Machine-learning estimates, not calculations

compound, symmetry, system, functional, remark, result
4H-SiC, P63mc, N atom at an interstitial site beside a Zn_C substitution, estimated HSE06, shallow levels aren't counted, E(-2/-3) − E_VBM 3.14 eV
bulk 2H-WSe2, -, nearest-neighbor pair of a Si_W substitution and a N atom occupying a Se site, estimated HSE06, shallow levels aren't counted, energy of the -2/-3 transition above the valence band top 1.28 eV
zinc-blende GaP, -, Te substituting for P and one Na atom in place of a host Ga atom side by side, ML-estimated HSE06, shallow levels aren't counted, ε(+1/0) referenced to the valence band edge 0.04 eV
wurtzite ZnO, P63mc, Cu on Zn's site next to interstitial Cr, surrogate HSE06, shallow levels aren't counted, E(+3/+2) − E_VBM 0.54 eV
CaF2, Fm-3m, 1NN complex of a single Ca vacancy with one O atom in place of a host F atom, ML-predicted HSE06, shallow levels aren't counted, ε(0/-1) referenced to the valence band edge 2.49 eV
zinc-blende GaAs, -, complex of a Si_Ga substitution and a Mn_i interstitial, ML-predicted HSE06, shallow levels aren't counted, location of ε(+2/+1) above the valence band edge 0.52 eV
theta-Al2O3, -, complex of Ti on the Al sublattice and Ge substituting for Al at nearest-neighbour separation, ML-predicted HSE06, shallow levels aren't counted, transition level above valence band (-1/-2) 6.25 eV
sinoite (Si2N2O), -, Ga substituting for O in the first coordination shell of an extra F atom between lattice sites, ML-estimated HSE06, shallow levels aren't counted, +3/+2 charge-state transition energy above the VBM 0.28 eV
monoclinic Ga2O3, -, Cl interstitial adjacent to a single Cu interstitial, ML-HSE06, shallow levels aren't counted, transition level above valence band (+1/0) 3.14 eV
wurtzite GaN, P63mc, Ba_Ga-Na_Ga pair, estimated HSE06, shallow levels aren't counted, -2/-3 level relative to the VBM 2.09 eV
monoclinic HfO2, P21/c, "extra, interstitial manganese atom beside a vacant hafnium site", ML-predicted HSE06, shallow levels aren't counted, location of ε(+1/-1) above the valence band edge 1.95 eV
diamond, -, complex of the Se-on-C substitution and As on the C sublattice at nearest-neighbour separation, surrogate HSE06, shallow levels aren't counted, ε(0/-1) referenced to the valence band edge 4.49 eV